# Machine-learning estimates for materials that may not exist

Crystal	Symmetry	System	Method	Remark	Result
intermetallic CaMg₇Al₅	No. 44	(010) slab	ML-DFT-r2SCAN	-	workfunction 3.7 eV
GdBiTaV₅O₁₈	No. 1	-	ML-r2SCAN+rVV10	-	predicted energy gap 2.8 eV
CaMg₂/Ge (001) interface	-	-	ML-r2SCAN with HSE06 band edges	this method failed a lab check	electron barrier height 0.3 eV
Sr3CaSn2O8	I-42m	-	ML-DFT-HSE06	-	clamped-ion dielectric permittivity ε(∞) 3.5